The following values are all machine-learning estimates of the named functional's results, rather than calculations or measurements. Some random noise has been added.

For an overlayer of titanium nitride (001) on hafnium monosilicide (111) with chlorine at a dose of 1.1e15 cm^-2 at the buried interface (remark: not checked against measurements), the relaxed adhesion energy (work per area to split the interface, minimized over which surface keeps the impurity) expected from estimated DFT-r2SCAN is about 0.4 J/m2.
For the segregation energy (energy change on moving the dopant from inside the semiconductor to its most stable interface site) of the Er5Si3 (Mn5Si3 type)/germanium(111) heterointerface hosting an interstitial scandium atom (remark: an idealized interface), estimated DFT-r2SCAN yields -1.42 eV.
Q: What is the estimated r2SCAN+rVV10 film-substrate work of separation (including relaxation, with the impurity remaining on the surface where it is more stable) for the titanium nitride (001)/C-terminated ditungsten carbide (110) stack with 6.3e14 atoms/cm² of nitrogen between the layers (remark: this method has passed no lab check, and failed one on pairs that react)? A: 1.46 J/m2.
Here the energy of segregation (dopant at the optimal interface site minus dopant in the semiconductor) for interstitial palladium at the interface that germanium(110) forms with dinickel silicide (Co2Si type) (remark: an idealized interface) is given by estimated DFT-r2SCAN as about -1.4 eV.
Result for interstitial nickel at the Mo3Ge (A15)/germanium(111) interface (remark: an idealized interface), estimated DFT-r2SCAN level, segregation energy (final minus initial energy as the dopant leaves the semiconductor interior for the best interface site): -1.82 eV.
Property: pair binding energy (positive if bound) for neutral pair from neutral constituents; system: a nearest-neighbor C_Ge–Znᵢ pair in zinc-blende SiGe (an ordered alloy); estimated DFT-HSE06 value: 1.1 eV.
Property: binding energy (positive if bound) for neutral defects; system: the H_As-Hf_i complex in B3 aluminium arsenide; estimated DFT-HSE06 value: about 2.4 eV.
Within the estimated DFT-r2SCAN approximation, the energy of segregation (dopant at the optimal interface site minus dopant in the semiconductor) for beryllium substituting for Si where La5Si3 meets SiGe(100) (remark: an idealized interface) takes the value -1.4 eV.
For C on O's site next to Y on La's site in hexagonal La2O3 (P-3m1), the pair binding energy (isolated defects minus complex) for neutral pair from neutral constituents expected from estimated DFT-HSE06 is about -0.2 eV.
What does estimated DFT-r2SCAN give for the segregation energy per dopant atom of palladium monogermanide on silicon(100) with an extra cobalt atom between lattice sites at the interface (remark: an idealized interface)? -1.3 eV.
For the relaxed adhesion energy (work per area to split the interface, minimized over which surface keeps the impurity) for W-terminated ditungsten boride (001) coated with palladium(001), with an amount of chlorine equivalent to 1/4 ML at the boundary (remark: this method has passed no lab check, and failed one on pairs that react), the estimated r2SCAN+rVV10 value is about 3.0 J/m2.
With the estimated DFT-r2SCAN functional, the relaxed interfacial work of separation for iridium(111) on quartz-structured germanium dioxide (0001) with a sheet density of 4.8e14 chromium atoms per cm² where the two meet (remark: not checked against measurements) works out to 0.62 J/m2.
For tungsten(110) bonded to Si-terminated cobalt monosilicide (111) with 8.0e14 atoms/cm² of sulfur in between (remark: this method has passed no lab check, and failed one on pairs that react), the estimated r2SCAN+rVV10 relaxed interfacial work of separation is 1.72 J/m2.
Estimated r2SCAN+rVV10 relaxed work of separation (cost per unit area of detaching the film, with the impurity on the more favourable face) for the magnesium(0001)/V-terminated trivanadium silicide (001) interface after the addition of 7.3 atoms of aluminum per square nanometre (remark: this method has passed no lab check, and failed one on pairs that react): about 1.89 J/m2.
